These notes report only estimates from a machine-learned model of what the named methods would give, not calculations or measurements. Some random noise has been added.

When nickel (111)/Pt-terminated PtCoO2 (0001) with 2.1 atoms/nm² of N between film and substrate (remark: not checked against measurements) is treated with estimated r²SCAN, the relaxed adhesion energy (work per area to split the interface, minimized over which surface keeps the impurity) is 4.18 J/m².
System: the complex formed by an O substitutional on Ge and a Mn substitutional on Ge in zincblende SiGe (compositionally ordered alloy); functional: estimated HSE06; binding energy Eb for neutral pair from neutral constituents (positive = bound): 1.1 eV.
The relaxed interfacial work of separation obtained with estimated r²SCAN for bismuth (0001) bonded to Al-terminated Nb2AlC (0001) with 3.2e14 Al atoms per square centimetre in between (remark: not checked against measurements) is 1.0 J/m².
The interstitial binding energy (relative to the existing neutral cluster and a distant neutral interstitial, positive if bound) for one B atom in an interstitial position bound to a vacant site bordered by two N in substitutional positions in diamond cubic Si (Fd-3m), according to estimated HSE06, is 3.4 eV.
This section concerns Ba on Ge's site next to Sn on Ge's site in diamond-cubic Ge (Fd-3m), whose binding energy of the complex (energy released on pairing) for neutral pair from neutral constituents in estimated HSE06 is -0.1 eV.
For palladium (111) on zinc tungstate (010) with Cl at a dose of 5.1e14 cm^-2 between them (remark: not checked against measurements), the relaxed adhesion energy (work per area to split the interface, minimized over which surface keeps the impurity) expected from estimated r²SCAN is 0.1 J/m².
For the segregation energy (final minus initial energy as the dopant leaves the semiconductor interior for the best interface site) for the Mn interstitial sitting between the AgZn film and the silicon (111) surface (remark: an idealized interface), the estimated r²SCAN value is -1.3 eV.
In the case of the complex formed by an Ag-for-In substitution and a Ti-for-In substitution in zinc-blende InP, the Eb (neutral pair from neutral constituents, > 0 is attractive) from estimated HSE06 is about 1.8 eV.
Estimated r²SCAN puts the dopant segregation energy for the vanadium interstitial at the junction of hafnium monosilicide and SiGe (110) (remark: an idealized interface) at about -2.7 eV.
